Machine-learning estimates, not calculations

- monoclinic HfO2 [P21/c], I_O-In_Hf pair: ML-HSE06 (remark: shallow levels aren't counted) thermodynamic charge transition level (+4/+2) from the valence band 0.75 eV
- wurtzite AlN, Mg_Al substitution paired with interstitial Li: estimated HSE06 (remark: shallow levels aren't counted) transition level above valence band (+1/0) 0.17 eV
- β-Ga2O3, nearest-neighbor pair of Te substituting for O and As replacing an O atom: ML-predicted HSE06 (remark: shallow levels aren't counted) +3/+1 ionization level above the VBM 1.72 eV
- low quartz (SiO2), Li at an interstitial site with As on the O sublattice as its nearest neighbour: ML-HSE06 (remark: shallow levels aren't counted) position of the +2/+1 level above the VBM 1.48 eV